Machine-learning estimates, not calculations

compound & theory & remark & result \\
\hline
Si-terminated W5Si3-structured W$_5$Si$_3$(110) with a Zn(0001) overlayer & ML-estimated r2SCAN+rVV10 & this method has passed no lab check, and failed one on pairs that react & interface separation energy 1.78 J m⁻² \\
P63/mmc MoSe2(0001) on P63/mmc TlInS2(0001) & ML-estimated r2SCAN+rVV10 & - & work of separation per unit area 0.25 J m⁻² \\
W$_2$C(010)/Nb$_5$N$_6$(10$\bar{1}$2) & ML-estimated r2SCAN+rVV10 & - & work of separation per unit area 3.5 J m⁻² \\
P63/mmc Tc(0001) on C2/c V2Se9(110) & ML-estimated r2SCAN+rVV10 & this method failed a lab check: work of separation & work of separation per unit area 2.54 J m⁻² \\
ilmenite-type CaSnO$_3$(01$\bar{1}$2)/RbSmO$_2$(0001) & ML-estimated r2SCAN+rVV10 & - & work of separation per unit area 0.35 J m⁻² \\
monoclinic MoO$_2$(100)/CuAl$_2$(110) & ML-estimated r2SCAN+rVV10 & - & work of separation per unit area 2.16 J m⁻² \\
Ir$_3$Si(110)/ScGe(001) & ML-estimated r2SCAN+rVV10 & - & work of separation per unit area 4.56 J m⁻² \\
Zn$_2$V$_2$O$_7$(021)/Sr$_3$BiN(100) & ML-estimated r2SCAN+rVV10 & - & work of separation per unit area 1.21 J m⁻² \\
Ir(001) on TiSi2(010) (C49 structure) & ML-estimated r2SCAN+rVV10 & this method has passed no lab check, and failed one on pairs that react & interface separation energy 5.18 J m⁻² \\
Fd-3m LaRu2(100) on P63/mmc AuSn(0001) & ML-estimated r2SCAN+rVV10 & - & work of separation per unit area 3.04 J m⁻² \\
Im-3m W(110) on Fm-3m ZrO2(110) & ML-estimated r2SCAN+rVV10 & this method failed a lab check: work of separation & work of separation per unit area 2.04 J m⁻² \\
V(110) on Ta2B(101) (CuAl2 structure) & ML-estimated r2SCAN+rVV10 & this method has passed no lab check, and failed one on pairs that react & interface separation energy 5.05 J m⁻² \\